Properties predicted by machine learning for materials that may not exist (not calculations).

We ran ML-r2SCAN+U on ZnSiF6(01-12) (R-3, #148) (from the bulk band edges) and found that its ionization energy is 11.0 eV.